Machine-learning estimates, not calculations

With estimated HSE06, we obtain for Sc on B's site next to interstitial B in h-BN in P63/mmc a binding energy (positive if they attract) (Sc_B(0) + B_i(+2) → Sc_B–B_i(+2)) of 1.48 eV.

With ML-HSE06, we obtain for Zn on Si's site next to interstitial Be in diamond cubic Si in Fd-3m a binding energy (positive if they attract) (Zn_Si(-1) + Be_i(+1) → Zn_Si–Be_i(0)) of 2.24 eV.

With ML-estimated HSE06, we obtain for the (Coᵢ + Sr(Ge)) complex in tetragonal GeO₂ a binding energy (positive if they attract) (Sr_Ge(-2) + Co_i(+2) → Sr_Ge–Co_i(0)) of 2.05 eV.

With ML-HSE06, we obtain for C on Hf's site next to Ge on Hf's site in HfZrO4 in Pc (an ordered alloy) a binding energy (positive if they attract) (C_Hf(-4) + Ge_Hf(-2) → C_Hf–Ge_Hf(-6)) of -0.08 eV.

With surrogate HSE06, we obtain for Ag on Zn's site next to B on Zn's site in zinc-blende ZnS in F-43m a binding energy (positive if they attract) (Fermi level at the valence band's top) of 0.35 eV.

With estimated HSE06, we obtain for the (Na(Al) + Ba(Al)) complex in corundum (Al₂O₃) a binding energy (positive if they attract) (Ba_Al(-1) + Na_Al(-2) → Ba_Al–Na_Al(-3)) of -0.36 eV.

With surrogate HSE06, we obtain for the (Cuᵢ + Mg(Si)) complex in alpha-quartz SiO₂ in P3₂21 a binding energy (positive if they attract) (between neutral defects) of 7.02 eV.

With surrogate HSE06, we obtain for the (v(N) + In(Ga)) complex in hexagonal GaN a binding energy (positive if they attract) (In_Ga(0) + v_N(+2) → In_Ga–v_N(+2)) of 0.39 eV.

Calculations on the (Mnᵢ + Mn(Ga)) complex in zinc-blende GaAs with estimated HSE06 yield a binding energy (positive if they attract) (Fermi level at the valence band's top) of 0.87 eV.

With ML-estimated HSE06, we obtain for Ge on Zn's site next to Sn on Zn's site in wurtzite ZnO in P63mc a binding energy (positive if they attract) (Ge_Zn(+2) + Sn_Zn(+2) → Ge_Zn–Sn_Zn(+4)) of -1.65 eV.

With estimated HSE06, we obtain for the (Zn(Si) + Ag(Si)) complex in zinc-blende Si₀.₅Ge₀.₅ in F4̄3m (alloy with ordered site occupancy) a binding energy (positive if they attract) (Ag_Si(-1) + Zn_Si(-2) → Ag_Si–Zn_Si(-3)) of -0.33 eV.

With surrogate HSE06, we obtain for the (Siᵢ + Coᵢ) complex in 4H-SiC in P6₃mc a binding energy (positive if they attract) (Co_i(+1) + Si_i(0) → Co_i–Si_i(+1)) of 1.53 eV.

Calculations on the (Hf(Cu) + Al(Cu)) complex in copper oxide Cu₂O in Pn3̄m with ML-predicted HSE06 yield a binding energy (positive if they attract) (Al_Cu(0) + Hf_Cu(+1) → Al_Cu–Hf_Cu(+1)) of 0.28 eV.

With ML-estimated HSE06, we obtain for the (Si(Hf) + Sc(Hf)) complex in monoclinic HfO₂ in P2₁/c a binding energy (positive if they attract) (between neutral defects) of 0.68 eV.

With ML-HSE06, we obtain for Cu on Mo's site next to a vacancy of Mo in 2H-MoS2 in P63/mmc a binding energy (positive if they attract) (Cu_Mo(0) + v_Mo(0) → Cu_Mo–v_Mo(0)) of 1.57 eV.

With ML-predicted HSE06, we obtain for the (Y(Si) + Ga(N)) complex in β-Si₃N₄ in P6₃/m a binding energy (positive if they attract) (between neutral defects) of 2.52 eV.

With estimated HSE06, we obtain for the (Ta(Be) + Ni(Be)) complex in wurtzite BeO in P6₃mc a binding energy (positive if they attract) (Ni_Be(-2) + Ta_Be(-1) → Ni_Be–Ta_Be(-3)) of 0.46 eV.

With ML-HSE06, we obtain for Ag on In's site next to Lu on In's site in bixbyite In2O3 in Ia-3 a binding energy (positive if they attract) (Ag_In(0) + Lu_In(0) → Ag_In–Lu_In(0)) of 0.12 eV.

Calculations on the (Coᵢ + N(O)) complex in sinoite (Si₂N₂O) with ML-predicted HSE06 yield a binding energy (positive if they attract) (N_O(-1) + Co_i(-1) → N_O–Co_i(-2)) of -0.21 eV.

With estimated HSE06, we obtain for the (Y(Sc) + Br(O)) complex in cubic Sc₂O₃ a binding energy (positive if they attract) (Fermi level at mid-gap) of 0.12 eV.

Calculations on the (S(O) + Be(Mg)) complex in rock-salt MgO with ML-HSE06 yield a binding energy (positive if they attract) (Be_Mg(-1) + S_O(0) → Be_Mg–S_O(-1)) of 1.05 eV.

With surrogate HSE06, we obtain for Ca on La's site next to interstitial Mn in rhombohedral LaAlO3 in R-3c a binding energy (positive if they attract) (between neutral defects) of 3.92 eV.

With surrogate HSE06, we obtain for the (Sb(Ga) + Ca(Ga)) complex in beta-Ga₂O₃ a binding energy (positive if they attract) (Ca_Ga(-1) + Sb_Ga(+2) → Ca_Ga–Sb_Ga(+1)) of 0.91 eV.

Calculations on the (Coᵢ + Ge(Zn)) complex in indium gallium zinc oxide InGaZnO₄ in P2/m (alloy with ordered site occupancy) with ML-HSE06 yield a binding energy (positive if they attract) (between neutral defects) of -0.57 eV.